Estimates for ideal, clean interfaces

Crystal, Method, Remark, Interfacial work of separation [J/m²]
HfIr3(111) (Pm-3m) grown on BaBr2(001) (Pnma), ML-estimated r²SCAN+rVV10, this method failed a lab check: work of separation, 0.9